Estimates for ideal, clean interfaces

Calculations on Fm-3m HfN(100) on Cmce P(010) with ML-estimated r2SCAN+rVV10 (remark: this method failed a lab check: work of separation) yield an ideal work of separation of 1.5 J/m2.

With ML-estimated r2SCAN+rVV10, we obtain for an I-43d Y2C3(110)/R-3m RbTmS2(10-14) junction (remark: this method failed a lab check: work of separation) an ideal work of separation of 1.4 J/m2.

Calculations on an I4_1/amd Mo2N(001)/I-4 Ni3P(110) junction with ML-estimated r2SCAN+rVV10 yield an ideal work of separation of 3.3 J/m2.

Calculations on Fd-3m LuRh2(100) on P63/mmc WS2(0001) with ML-estimated r2SCAN+rVV10 (remark: this method failed a lab check: work of separation) yield an ideal work of separation of 1.4 J/m2.

With ML-estimated r2SCAN+rVV10, we obtain for a Pnma Co2Si(100)/I4/mmm Ba2HfS4(001) junction (remark: this method failed a lab check: work of separation) an ideal work of separation of 1.9 J/m2.

With ML-estimated r2SCAN+rVV10, we obtain for Pm-3n Nb3Sn(110) on P-6m2 ZrTe(10-10) an ideal work of separation of 1.8 J/m2.

Calculations on a Fd-3m LiZn(100)/P6/mmm MgB2(10-11) junction with ML-estimated r2SCAN+rVV10 yield an ideal work of separation of 1.9 J/m2.

With ML-estimated r2SCAN+rVV10, we obtain for a Pm-3n Nb3Au(110)/Fddd Sc2S3(001) junction (remark: this method failed a lab check: work of separation) an ideal work of separation of 2.2 J/m2.

With ML-estimated r2SCAN+rVV10, we obtain for Fm-3m LiH(100) on P-43m Cu3TaS4(100) an ideal work of separation of 0.7 J/m2.

Calculations on Pmmn Cu3Sn(021) on Pm-3m TiRu(111) with ML-estimated r2SCAN+rVV10 yield an ideal work of separation of 3.7 J/m2.

With ML-estimated r2SCAN+rVV10, we obtain for a P-6m2 LiPd(10-10)/Pm-3m PrMg(100) junction an ideal work of separation of 2.8 J/m2.

With ML-estimated r2SCAN+rVV10, we obtain for a P-6m2 NbN(10-10)/I4/mmm Y2BiO2(001) junction an ideal work of separation of 2.9 J/m2.